At the ML-r²SCAN shifted to the HSE06 gap + spin-orbit coupling level, monoclinic Cs<sub>2</sub>ScGe<sub>6</sub>BiTe<sub>4</sub>S<sub>10</sub> (P2<sub>1</sub>, no. 4) shows an onset of direct absorption at 1 per μm of 1.87 eV.

At the ML-r²SCAN shifted to the HSE06 gap level, rhombohedral Li<sub>4</sub>ScPu<sub>3</sub>S<sub>8</sub> (R-3m, no. 166) shows an onset of direct absorption at 1 per μm of 1.96 eV.

At the ML-r²SCAN shifted to the HSE06 gap level, rhombohedral BaSrCa<sub>4</sub>S<sub>6</sub> (R-3, no. 148) shows an onset of direct absorption at 1 per μm of 3.84 eV.

According to ML-r²SCAN+U shifted to the HSE06 gap, monoclinic Li<sub>2</sub>NiSnO<sub>4</sub> (P2/m, no. 10) has an onset of direct absorption at 1 per μm of 4.80 eV.

According to ML-r²SCAN shifted to the HSE06 gap, LiZr2(PO4)3 (P21/c) has an onset of direct absorption at 1 per μm of 6.51 eV.

According to ML-r²SCAN+rVV10 shifted to the HSE06 gap, Be(NH3)2I2 (C2/m) has an onset of direct absorption at 1 per μm of 4.94 eV.

According to ML-r²SCAN shifted to the HSE06 gap + spin-orbit coupling, Ba3Ca2Te4 (P21/c) has an onset of direct absorption at 1 per μm of 0.86 eV.

At the ML-r²SCAN shifted to the HSE06 gap level, Cs2BaPu3O12 (R-3m) shows an onset of direct absorption at 1 per μm of 2.56 eV.

According to ML-r²SCAN+U shifted to the HSE06 gap, trigonal Si<sub>2</sub>WO<sub>6</sub> (P321, no. 150) has an onset of direct absorption at 1 per μm of 2.23 eV.

According to ML-r²SCAN+rVV10 shifted to the HSE06 gap, cubic Rb<sub>6</sub>HgBr<sub>8</sub> (Fm-3m, no. 225) has an onset of direct absorption at 1 per μm of 3.89 eV.

At the ML-r²SCAN shifted to the HSE06 gap + spin-orbit coupling level, trigonal LaScV<sub>2</sub>O<sub>8</sub> (P-3m1, no. 164) shows an onset of direct absorption at 1 per μm of 4.54 eV.

At the ML-r²SCAN shifted to the HSE06 gap level, tetragonal SrCuGe<sub>4</sub>O<sub>10</sub> (P4/ncc, no. 130) shows an onset of direct absorption at 1 per μm of 4.79 eV.

According to ML-r²SCAN shifted to the HSE06 gap, triclinic Ba<sub>2</sub>ZrTaRhO<sub>8</sub> (P-1, no. 2) has an onset of direct absorption at 1 per μm of 3.55 eV.

According to ML-r²SCAN shifted to the HSE06 gap, orthorhombic C<sub>4</sub>H<sub>9</sub>Br<sub>2</sub>NO<sub>2</sub> (P2<sub>1</sub>2<sub>1</sub>2<sub>1</sub>, no. 19) has an onset of direct absorption at 1 per μm of 5.69 eV.

According to ML-r²SCAN shifted to the HSE06 gap, monoclinic Nb<sub>2</sub>WO<sub>5</sub>I<sub>6</sub> (C2, no. 5) has an onset of direct absorption at 1 per μm of 1.52 eV.

According to ML-r²SCAN shifted to the HSE06 gap, monoclinic YAg<sub>2</sub>O<sub>4</sub> (C2/c, no. 15) has an onset of direct absorption at 1 per μm of 1.64 eV.

At the ML-r²SCAN shifted to the HSE06 gap level, rhombohedral Rh<sub>2</sub>(SO<sub>4</sub>)<sub>3</sub> (R-3, no. 148) shows an onset of direct absorption at 1 per μm of 3.60 eV.

At the ML-r²SCAN shifted to the HSE06 gap level, rhombohedral K<sub>2</sub>Rb<sub>2</sub>SrZr<sub>3</sub>O<sub>9</sub> (R3, no. 146) shows an onset of direct absorption at 1 per μm of 5.51 eV.

According to ML-r²SCAN shifted to the HSE06 gap, InBiTeO6 (P-31c) has an onset of direct absorption at 1 per μm of 3.74 eV.

According to ML-r²SCAN+U shifted to the HSE06 gap, tetragonal CaMg<sub>30</sub>MnO<sub>32</sub> (P4/mmm, no. 123) has an onset of direct absorption at 1 per μm of 6.23 eV.

At the ML-r²SCAN shifted to the HSE06 gap level, Fr2Ti5O11 (C2/m) shows an onset of direct absorption at 1 per μm of 4.71 eV.

According to ML-r²SCAN shifted to the HSE06 gap, hexagonal Ac(SH)<sub>3</sub> (P6<sub>3</sub>/m, no. 176) has an onset of direct absorption at 1 per μm of 4.14 eV.

According to ML-r²SCAN shifted to the HSE06 gap, orthorhombic Cu<sub>2</sub>VO<sub>4</sub>Cl (Pbcm, no. 57) has an onset of direct absorption at 1 per μm of 3.07 eV.

At the ML-r²SCAN+rVV10 shifted to the HSE06 gap level, C19H15ClOCr2 (P21) shows an onset of direct absorption at 1 per μm of 3.51 eV.

According to ML-r²SCAN+rVV10 shifted to the HSE06 gap, monoclinic Ga<sub>2</sub>Sn<sub>3</sub>Se<sub>7</sub>S<sub>2</sub> (P2<sub>1</sub>/c, no. 14) has an onset of direct absorption at 1 per μm of 1.74 eV.

According to ML-r²SCAN shifted to the HSE06 gap, hexagonal SrZnOSe (P6<sub>3</sub>mc, no. 186) has an onset of direct absorption at 1 per μm of 3.16 eV.

According to ML-r²SCAN+rVV10 shifted to the HSE06 gap, Zr2MoO7 (P4/mbm) has an onset of direct absorption at 1 per μm of 3.50 eV.

At the ML-r²SCAN+rVV10 shifted to the HSE06 gap level, monoclinic AlTl<sub>6</sub>In<sub>13</sub>Ge<sub>3</sub>Se<sub>27</sub> (C2, no. 5) shows an onset of direct absorption at 1 per μm of 1.71 eV.

At the ML-r²SCAN shifted to the HSE06 gap level, orthorhombic Na<sub>2</sub>ReO<sub>2</sub>F<sub>4</sub> (Cmc2<sub>1</sub>, no. 36) shows an onset of direct absorption at 1 per μm of 2.69 eV.

According to ML-r²SCAN shifted to the HSE06 gap, Zr2PuN4 (#55) has an onset of direct absorption at 1 per μm of 1.41 eV.

At the ML-r²SCAN+rVV10 shifted to the HSE06 gap level, monoclinic AgLa<sub>5</sub>O<sub>8</sub> (C2, no. 5) shows an onset of direct absorption at 1 per μm of 4.13 eV.

According to ML-r²SCAN+rVV10 shifted to the HSE06 gap, rhombohedral K<sub>7</sub>LaZnS<sub>6</sub> (R-3m, no. 166) has an onset of direct absorption at 1 per μm of 3.45 eV.